Within ML-DFT (r2SCAN), BaPaSb2 [P4/mmm] is found to have a density of states at the Fermi level of 0.61 per eV per atom.